# Values estimated by a neural network for materials that may not exist

Calculations on Ra2GdNpO6 (space group #225) with ML-r²SCAN yield a formation energy from the elements of -3.34 eV atom⁻¹.
Calculations on Y3InSe6 (space group #12) with ML-r²SCAN yield an ε∞ (r2SCAN) of 7.20.